Predictions of a model fitted to DFT for materials that may not exist (not first-principles results)

ML-r2SCAN+rVV10 gives amorphous Al oxynitride with 20% N (remark: a learned potential made the glass) an energy of formation of -2.81 eV/atom. ML-r2SCAN+rVV10 gives melt-quenched amorphous In21.1W8.5Ge4.4O66 (remark: a learned potential made the glass) an energy of formation of -1.94 eV/atom. ML-r2SCAN+rVV10 gives amorphous Si75B15N10 at 1.543 g/cm³ (remark: a learned potential made the glass) an energy of formation of 0.28 eV/atom. ML-r2SCAN+rVV10 predicts that melt-quenched amorphous Si32.4B7.1O30.9N29.7 (remark: a learned potential made the glass) has an energy of formation of -1.87 eV/atom.